# Approximate values from a learned model for possibly hypothetical materials (not calculations)

[ML-r²SCAN] amorphous Ba60Sr40 oxide (remark: a learned potential made the glass): static dielectric constant = 16.6
[ML-r²SCAN] B–Si–Al–O–N glass (15.7 at.% B, 13.2 at.% Si, 12.4 at.% Al, 39.4 at.% O and 19.4 at.% N) (remark: a learned potential made the glass): static dielectric constant = 6.00
[ML-r²SCAN] amorphous Co67Si33 oxide (remark: a learned potential made the glass): static dielectric constant = 8.9
[ML-r²SCAN] La–Al–Pb–O glass (22.3 at.% La, 12.8 at.% Al, 6.2 at.% Pb and 58.8 at.% O) (remark: a learned potential made the glass): static dielectric constant = 20.2
[ML-r²SCAN] amorphous Si19N65C16 at 3.017 g/cm³ (remark: a learned potential made the glass): static dielectric constant = 7.43
[ML-r²SCAN] Si–B–P–O glass (12.1 at.% Si, 11.8 at.% B, 9.8 at.% P and 66.3 at.% O) (remark: a learned potential made the glass): static dielectric constant = 4.05
[ML-r²SCAN] Sn–In–Sr–O glass (19.2 at.% Sn, 13.7 at.% In, 4.1 at.% Sr and 63 at.% O) (remark: a learned potential made the glass): static dielectric constant = 14.9
[ML-r²SCAN] amorphous Bi65Zr27Sr8 oxide (remark: a learned potential made the glass): static dielectric constant = 23.6